Estimates for ideal, clean interfaces

orthorhombic TiGe₂(010)/cubic CdSe(111)A stack by surrogate r²SCAN+rVV10 (remark: this method failed a lab check: work of separation) → work of separation 1.1 J/m²
P4/mbm Hf3Si2(111) on P63/mmc Ti2AlC(0001) by surrogate r²SCAN+rVV10 → work of separation 3.8 J/m²
body-centered tetragonal In(101)/bcc Cr(110) stack by surrogate r²SCAN+rVV10 → work of separation 2.4 J/m²
α-Ga(001)/L12 ScRh₃(110) stack by surrogate r²SCAN+rVV10 → work of separation 4.1 J/m²